Surrogate-model predictions

| formula | case | method | result |
|---|---|---|---|
| Si | interstitial nitrogen paired with a platinum substitutional (Nᵢ–Pt_Si) | surrogate hybrid DFT (HSE06) | binding energy of the complex for neutral pair from neutral constituents (positive means attraction) 1.47 eV |
| baddeleyite-type HfO₂ | substitutional titanium on the hafnium site paired with substitutional lithium on the hafnium site (Ti_Hf–Li_Hf) | ML-estimated hybrid DFT (HSE06) | binding energy of the complex for Fermi level at the host's own trapped hole's level (positive means attraction) 0.09 eV |